Estimates, from a fitted model

For each compound: ML-estimated bandgap [eV]; ML-estimated bulk modulus K [GPa]; ML-estimated fusion temperature [kelvin]; ML-estimated static dielectric constant ε_s
barium silver indium silicide (Ba₂Ag₀.₉₂In₀.₀₈Si₃): 0.31 48.7 1426 21
lithium cobalt boride (LiCoB₁₄): 1.54 186 2039 13
ZnLi₃Ca₂CeSb₄: 0.64 42.8 1316 20
lead strontium telluride (Pb₀.₉₅Sr₀.₀₅Te): 0.38 41.1 1203 360
yttrium chromium telluride (YCrTe₃) [Pnma]: 0.14 48.3 1454 19
cesium rubidium nickel iodide (Cs₀.₉₈Rb₀.₀₂NiI₃) [P6₃/mmc]: 1.49 14.9 917 7.1
AgCs₃TeS₉ [Cmce]: 2.22 15.8 765 8
PbMo0.82W0.18O4: 3.46 61 1268 29